W₃ZrTe₄Se₄ [P3m1] by ML-r2SCAN+rVV10 → electron band mass 0.66 m0
BaYCuCoO₅ [P4/nmm] by ML-r2SCAN+U → electron band mass 1.09 m0
Cs₃KLi₂Ni₈P₂O₁₅ [P1̄] by ML-r2SCAN → electron band mass 20.1 m0
RbLaSiSe₄ [P2₁] by ML-r2SCAN+rVV10 → electron band mass 1.40 m0
Mg₅Ni₃Mn₂O₁₀ [C2/m] by ML-r2SCAN+U → electron band mass 2.59 m0
ordered Na₁.₅Li₀.₅MnPbO₄ [P1̄] by ML-r2SCAN+rVV10 → electron band mass 1.06 m0
Zn₂AlV₃O₁₁ [P1̄] by ML-r2SCAN → electron band mass 7.5 m0
Tl₂Sc₂ZrSe₆ [C2/m] by ML-r2SCAN+rVV10 → electron band mass 0.94 m0
Ba₂SrCa₃Sc₆O₁₅ [Cmcm] by ML-r2SCAN → electron band mass 0.99 m0
K2PuCl5 [Pnma] by ML-r2SCAN+U+rVV10 → electron band mass 24.2 m0
C₁₂H₁₈HgN₂O₆ [C2/c] by ML-r2SCAN+rVV10 → electron band mass 3.6 m0
SnF₃ [R3̄] by ML-r2SCAN → electron band mass 0.90 m0
Zn₃Sb₂P₄ [P1̄] by ML-r2SCAN+rVV10 → electron band mass 0.34 m0
HgNiF5 [C2/c] by ML-r2SCAN+U → electron band mass 2.44 m0
CaVBr₇ [P2₁/m] by ML-r2SCAN → electron band mass 2.56 m0
Mn3Al6TlAg3Te16Au4 [P-1] by ML-r2SCAN+rVV10 → electron band mass 0.73 m0
BaCa₁₅Ge₇As₆P₂ [P1̄] by ML-r2SCAN+rVV10 → electron band mass 0.77 m0
ordered InTe₀.₅Se₂.₅ [P1] by ML-r2SCAN+rVV10 → electron band mass 0.65 m0
Sr6Y2Ga4O15 [C2] by ML-r2SCAN → electron band mass 0.43 m0
Li5AlHF7 [P213] by ML-r2SCAN → electron band mass 2.20 m0
C₈H₁₆Np₂O₂S₂ [P2₁/c] by ML-r2SCAN+rVV10 → electron band mass 18.6 m0
RbCaTlBr₄ [Pbam] by ML-r2SCAN+rVV10 → electron band mass 0.89 m0
C4H3N3O4 [P21/c] by ML-r2SCAN+rVV10 → electron band mass 5.2 m0
Ba₂LaAsO₆ [Fm3̄m] by ML-r2SCAN → electron band mass 0.67 m0